ML estimates for possibly hypothetical materials (not calculations)

| Compound | Symmetry | Case | Method | Remark | Result |
|---|---|---|---|---|---|
| Mg6ZrO8 | Fm-3m | - | ML-DFT-r2SCAN | - | static dielectric constant 12 |
| amorphous Ge29Si41Se19Te11 | - | - | ML-r2SCAN with HSE06's shift | a learned potential made the glass; this method failed a lab check | estimated Tauc gap 0.9 eV |
| (1110) Mg2Zn3SeO4 surface | I-4m2 | - | ML-r2SCAN+rVV10 | - | surface energy 1.2 J/m² |
| GaN/a-In0.9Al0.1O1.5 interface | - | - | ML-r2SCAN with hybrid band edges | a learned potential made the glass; this method failed a lab check | electron barrier -1.4 eV |
| (110) Th5PSe4 surface | I4/mmm | - | ML-DFT-r2SCAN | - | work function 2.5 eV |
| Nb2Bi3 | Pnma | neutral missing bismuth atom, at the Bi-rich extreme | ML-DFT-r2SCAN | - | formation energy 1.7 eV |
| amorphous La62Sr38 oxide | - | - | ML-r2SCAN with HSE06's shift | a learned potential made the glass; this method failed a lab check | estimated Tauc gap 4.4 eV |
| HgBeS2 | Pmn21 | nitrogen-on-sulfur substitution, in the growth regime where the defect forms most readily | ML-r2SCAN+rVV10 with HSE06 band edges | further charges may be stable | formation energy with Fermi level in mid gap 2.7 eV |
| La3ZrCo2Si3Sn | P2 | - | ML-DFT-r2SCAN | - | bulk modulus 79 GPa |
| Cu2Be3O3Se2 | P321 | - | ML-DFT-HSE06 | - | estimated band gap 0.3 eV |
| TaSn2 contact on GaAs(110) | - | - | ML-r2SCAN with HSE06 band edges | this method failed a lab check | electron barrier 0.8 eV |
| palladium nitrate (Pd(NO3)2) | P21/c | gadolinium-on-palladium substitution | ML-DFT-HSE06 | further charges may be stable; 4f levels left out | transition level above valence band (0/-1) 2.8 eV |
| 1L ZrS2/Au(111) interface | - | - | ML-r2SCAN+rVV10 | - | unrelaxed work of separation 0.6 J/m² |
| CsTa(PO4)2 | P2/c | - | ML-DFT-HSE06 | - | electronic permittivity 2.7 |
| Ga5P3Te3 | Cm | - | ML-DFT-r2SCAN | without LO-TO splitting | highest zone-center phonon 371 cm⁻¹ |
| amorphous Si89Y11 oxynitride with 30% N | - | - | ML-DFT-r2SCAN | a learned potential made the glass | formation energy -2.3 eV/atom |
| Ba2CaYSn | P3m1 | - | ML-DFT-r2SCAN | - | bulk modulus 20 GPa |
| amorphous Al0.46Si0.31Ga0.23O0.662N0.662 | - | - | ML-r2SCAN+rVV10 | a learned potential made the glass | formation energy -1.9 eV/atom |
| (110) MgMn2As2 surface | P-4m2 | - | ML-DFT-r2SCAN | - | ionization energy 4.4 eV |
| 1L PtS2/Pd(100) interface | - | - | ML-r2SCAN+rVV10 with HSE06 band edges | this method failed a lab check | electron barrier 1.2 eV |
| Pb2SnAuTe2S3 | Pmmn | - | ML-r2SCAN+rVV10 | - | plasma frequency 3.0 eV |
| a-SiO2/a-HfO2 (oxide layer: 50% Ge + 50% Tc) | - | - | ML-DFT-r2SCAN | a learned potential made the glass; this method failed a lab check; the HfO2 is largely crystalline | threshold shift -0.18 V |
| SrNiBi3F13 | P21/m | - | ML-DFT-HSE06 | - | estimated band gap 5.9 eV |
| CsGaSiO4 | P63 | for T = 300 K | ML-DFT-r2SCAN | - | isotopically pure lattice thermal conductivity 1.3 W/(m K) |